Values estimated by a neural network for known or invented materials (not calculations)

1. Y-Zr-Ag compound Y5ZrAg4 (space group Imma): ML-r2SCAN meta-GGA predicted band gap 0.00 eV
2. magnesium hafnium sulfide (Mg2HfS4) (space group P4_122): ML-r2SCAN meta-GGA formation energy -1.71 eV/atom
3. amorphous SiO2–crystalline Ni3Ir interface: ML-r2SCAN meta-GGA (remark: a learned potential made the glass) unrelaxed work of separation 0.69 J/m²
4. lanthanum zirconium nitride (La4ZrN4) (space group C2/m): ML-r2SCAN meta-GGA phonon-limited resistivity at 300 K 57 μΩ cm
5. PbCuRa2F8 (space group P-1): ML-r2SCAN+U bulk modulus 51.5 GPa
6. SrTeF (space group C2/m), at 300 K: ML-r2SCAN+rVV10 isotopically pure lattice thermal conductivity 2.25 W/(m K)
7. Fm-3m CaS(100)/P-3m1 HfS2(0001) interface: ML-r2SCAN+rVV10 (remark: this method failed a lab check) work of separation 0.31 J/m²
8. CdSbS2Br (space group Pnma), Va_Cd center, in the growth environment that most promotes this defect: ML-r2SCAN with HSE06 band edges (remark: further charges may be stable) formation energy with Fermi level in mid gap 0.69 eV
9. lithium niobium oxide (Li3NbO3) (space group P6_3/mmc): ML-HSE06 hybrid DFT predicted band gap 2.14 eV
10. C11H8AuI2N (space group Cc): ML-r2SCAN+rVV10 mean electron effective mass 3.7 m_e
11. CaIrZn (space group Imma): ML-r2SCAN meta-GGA predicted band gap 0.00 eV
12. Ba5In4Cu6Au15 (space group Cmcm): ML-r2SCAN meta-GGA formation energy -0.46 eV/atom
13. fcc Ag, dilute solid solution of germanium: ML-r2SCAN meta-GGA heat of solution from its element 0.46 eV
14. amorphous Sn21Te64S15: ML-r2SCAN+rVV10 (remark: a learned potential made the glass) Young's modulus 22.1 GPa
15. (Ba,Sc)O_x-inserted amorphous SiO2/HfO2 (inserted cations: 75% Ba, 25% Sc): ML-r2SCAN meta-GGA (remark: a learned potential made the glass; this method failed a lab check; the HfO2 is largely crystalline) threshold shift -1.135 V
16. Na2TlZrOF5 (space group I4mm): ML-r2SCAN meta-GGA mean electron effective mass 0.87 m_e
17. potassium copper zinc telluride (KCuZnTe2) (space group Pnma): ML-r2SCAN meta-GGA mean lattice thermal conductivity with one isotope of each element at 300 K by the Boltzmann equation in r2SCAN 0.77 W/(m K)
18. crystalline HfTaC2 on amorphous SiO2: ML-r2SCAN meta-GGA (remark: a learned potential made the glass) unrelaxed work of separation 1.07 J/m²
19. 1L GeS/Pt(100): ML-r2SCAN+rVV10 unrelaxed work of separation 3.13 J/m²
20. ZrFe2Si2O9 (space group P2_12_12_1): ML-r2SCAN meta-GGA predicted band gap 1.82 eV
21. amorphous B–N (78 at.% B and 22 at.% N, ρ = 3.190 g/cm³): ML-r2SCAN meta-GGA (remark: a learned potential made the glass) static dielectric constant 13.9
22. BeIn2SiN4 (space group Pmn2_1): ML-HSE06 hybrid DFT predicted band gap 2.74 eV
23. strontium manganese indium fluoride (SrMnInF7) (space group C2/c): ML-r2SCAN+U and HSE06 electronic permittivity 2.22
24. Au(111) on a Ti5Si3(10−10) substrate: ML-r2SCAN+rVV10 (remark: this method failed a lab check) work of separation 3.17 J/m²